* P4/nmm SrTiN₂ (001) covered by I4₁md NbAs (001): ML-r2SCAN+rVV10 (remark: this method failed a lab check) work of separation (WoS) 1.76 J/m²
* WIr₃/AlGaSb₂ (110) Schottky junction: ML-DFT (r2SCAN) interfacial energy σ 0.89 J/m²